These calculated values have been blurred a little, so none is exact

Q: What does approximate HSE06 give for the F_{O}-Va_{O} associate in hafnium oxide (No. 29)?
A: The pairing energy for F_{O}^{+} + Va_{O}^{0} ⇌ (F_{O}-Va_{O})^{+} (isolated defects minus complex) is 0.15 eV.

Q: What does approximate HSE06 give for the Ca_{Al}-Hf_{Al} associate in corundum (alumina)?
A: The acceptor ionization energy (-/0) is 7.22 eV.